Estimates, from a fitted model

# ML-estimated lattice constant a [Å]; ML-estimated Debye characteristic temperature [kelvins]; ML-estimated formation enthalpy [eV/atom]
TlPrGe [I4<sub>1</sub>md, no. 109] | 4.56 220 -0.60
Ta<sub>2</sub>Li<sub>16</sub>P<sub>8</sub>S [R-3, no. 148] | 8.9 410 -0.88
P<sub>3</sub>CoN [Pm-3m, no. 221] | 5.47 560 -0.27
Sn<sub>3</sub>Sr<sub>8</sub>P<sub>5</sub> [I4/mmm, no. 139] | 5.13 250 -0.98
B<sub>3.45</sub>WC<sub>0.75</sub> [P6<sub>3</sub>/mmc, no. 194] | 3.22 730 -0.20
Fe<sub>9</sub>AlLa<sub>2</sub> [P6/mmm, no. 191] | 6.11 310 -0.08
Mg0.33Fe2.67O4 [Fd-3m] | 8.6 560 -1.83
K<sub>1.88</sub>Li<sub>0.12</sub>TiSi<sub>3</sub>O<sub>9</sub> [P-3c1, no. 165] | 8.1 550 -3.02